# A fitted model's guesses for real and hypothetical materials

ML-r2SCAN+rVV10 run on a-Mg0.52Nb0.33Se0.15 (remark: a learned potential made the glass) finished: modulus of elasticity in tension = 67 GPa